Estimates from a network trained on simulations for known or invented materials (not first-principles results).

When melt-quenched amorphous Y₀.₄₂Zr₀.₃₆Hf₀.₂₂O₁.₇₉ is calculated with ML-r2SCAN with HSE06's shift (remark: a learned potential made the glass; this method failed a lab check), the predicted Tauc bandgap Eg is 5.3 eV.
We ran ML-r2SCAN with HSE06's shift on amorphous Zr63Al27Hf10 oxynitride with 14% N (remark: a learned potential made the glass; this method failed a lab check) and found that its predicted Tauc bandgap Eg is 4.0 eV.